Estimates, from a fitted model

ML-estimated Young's modulus E of MoBi is 130 GPa at RT.
Specification: ML-estimated E_g of PtCaSeBr, 1.2 electron-volts
rhombohedral TaNaN₂ (R-3m): ML-estimated lattice constant a = 3.083 Å
As for Sn₈Co₁₃As₃, its ML-estimated characteristic Debye temperature is 340 kelvin.